Surrogate-model predictions

estimated HSE06 predicts that the potassium-yttrium pair (K_Ga–Y_Ga) in wurtzite gallium nitride [P63mc, no. 186] (remark: shallow levels aren't counted) has a transition level above valence band (+2/+1) of 0 eV.

ML-HSE06 predicts that the gallium-lutetium pair (Ga_Zr–Lu_Zr) in HfZrO4 (HZO) [Pc, no. 7] (ordered mixed crystal) (remark: shallow levels aren't counted) has a transition level above valence band (0/-2) of 1.2 eV.

ML-predicted HSE06 gives the gold-cobalt pair (Au_Si–Co_i) in diamond cubic silicon [Fd-3m, no. 227] (remark: shallow levels aren't counted) a transition level above valence band (+1/0) of 0.3 eV.

ML-predicted HSE06 predicts that the scandium-silicon pair (Sc_Hf–Si_Hf) in HfO2 (hafnium oxide) [Pca21, no. 29] (remark: shallow levels aren't counted) has a transition level above valence band (+2/+1) of 0.51 eV.

surrogate HSE06 gives the vacancy-sodium pair (v_O–Na_i) in hexagonal lanthanum oxide (remark: shallow levels aren't counted) a transition level above valence band (+1/-1) of 4.77 eV.

surrogate HSE06 gives interstitial Ni next to interstitial Ni in ZnTe [F-43m] (remark: shallow levels aren't counted) a transition level above valence band (+1/0) of 0.56 eV.

surrogate HSE06 gives Ta on Si's site next to a vacancy of Si in β-Si3N4 [P63/m] (remark: shallow levels aren't counted) a transition level above valence band (0/-1) of 1.17 eV.

estimated HSE06 gives S on O's site next to interstitial Li in alpha-quartz GeO2 [P3121] (remark: shallow levels aren't counted) a transition level above valence band (+2/+1) of 0.96 eV.

ML-estimated HSE06 gives the aluminum-scandium pair (Al_Si–Sc_Si) in alpha-quartz silica (remark: shallow levels aren't counted) a transition level above valence band (0/-1) of 1.42 eV.

estimated HSE06 gives the tin-titanium pair (Sn_Mg–Ti_Mg) in rocksalt magnesium oxide (remark: shallow levels aren't counted) a transition level above valence band (0/-1) of 6.3 eV.

ML-predicted HSE06 gives the boron-phosphorus pair (B_Ga–P_O) in monoclinic gallium oxide (remark: shallow levels aren't counted) a transition level above valence band (+3/+1) of 2.15 eV.

ML-predicted HSE06 predicts that the lanthanum-vacancy pair (La_Hf–v_Hf) in zircon-type hafnium silicate (remark: shallow levels aren't counted) has a transition level above valence band (-1/-3) of 2.02 eV.